Compound  Symmetry  Theory  Result
AlHo4C2Se  P-6m2  ML-r2SCAN  rms band velocity at the Fermi level 4.8 ×10⁵ m/s
ZnPt3V12  Pmmm  ML-r2SCAN  largest sphere-integrated spin magnetisation 0.8 μB